Surrogate-model predictions

crystal  functional  remark  ideal work of separation [J m⁻²]
film of trigonal TiS2 (0001) on rhombohedral B6P (0001)  ML-estimated r2SCAN+rVV10  -  2.19
Im-3m Ta(110) on P63/mmc Nb2AlC(0001)  ML-estimated r2SCAN+rVV10  -  5.48
film of hexagonal Mg (0001) on tetragonal HfSiO4 (110)  ML-estimated r2SCAN+rVV10  this method failed a lab check: work of separation  0.73
film of orthorhombic PdSi (011) on orthorhombic PtGe (011)  ML-estimated r2SCAN+rVV10  -  2.72
TiAl (101)/Zr-terminated SrZrO3 (010) (orthorhombic perovskite type) interface  ML-estimated r2SCAN+rVV10  this method failed a lab check: a work of adhesion's change between two substrates  1.56
film of trigonal PtSe2 (0001) on orthorhombic GeS (100)  ML-estimated r2SCAN+rVV10  this method failed a lab check: work of separation  0.36
film of tetragonal TiAl3 (101) on rhombohedral KSmS2 (0001)  ML-estimated r2SCAN+rVV10  this method failed a lab check: work of separation  0.35
film of TaN (11-20) [P-62m] on orthorhombic BaPd (010)  ML-estimated r2SCAN+rVV10  -  1.6
film of monoclinic TaSb2 (20-1) on orthorhombic AgCuS (010)  ML-estimated r2SCAN+rVV10  this method failed a lab check: work of separation  0.87
film of cubic FeNi3 (110) on cubic GaAs (110)  ML-estimated r2SCAN+rVV10  this method failed a lab check: work of separation  2.44
film of cubic NdTe (100) on cubic TiTc (110)  ML-estimated r2SCAN+rVV10  -  2.41
film of hexagonal WC (11-20) on cubic Ti3InN (100)  ML-estimated r2SCAN+rVV10  -  4.26
film of orthorhombic Sr3P4 (100) on orthorhombic Sr3Sn2O7 (100)  ML-estimated r2SCAN+rVV10  -  0.64
film of tetragonal InBi (001) on cubic K3OI (100)  ML-estimated r2SCAN+rVV10  this method failed a lab check: work of separation  0.68
P-3m1 Ta2C(01-11) on I-42d CuBSe2(110)  ML-estimated r2SCAN+rVV10  this method failed a lab check: work of separation  1.95
Immm Na2PtO2(001) on P63/mmc MoTe2(0001)  ML-estimated r2SCAN+rVV10  -  0.43
film of tetragonal PdHg (110) on rhombohedral Al2O3 (01-12)  ML-estimated r2SCAN+rVV10  this method failed a lab check: work of separation  0.67
film of monoclinic TiO (20-1) on tetragonal RuO2 (110)  ML-estimated r2SCAN+rVV10  -  3.88
film of orthorhombic Pd3Te2 (010) on cubic ScRh3 (111)  ML-estimated r2SCAN+rVV10  -  2.77
R-3m Sr2NI(11-20) on R-3 SbI3(10-11)  ML-estimated r2SCAN+rVV10  -  0.75
film of orthorhombic Y3Ge4 (001) on hexagonal Re (10-10)  ML-estimated r2SCAN+rVV10  -  3.16
film of cubic SrMg (110) on tetragonal MgH2 (110)  ML-estimated r2SCAN+rVV10  this method failed a lab check: work of separation  0.83
film of tetragonal TaRu (101) on tetragonal MgTa2O6 (100)  ML-estimated r2SCAN+rVV10  this method failed a lab check: work of separation  2.69
film of tetragonal Ti4O5 (100) on cubic ScPdSb (100)  ML-estimated r2SCAN+rVV10  this method failed a lab check: work of separation  1.83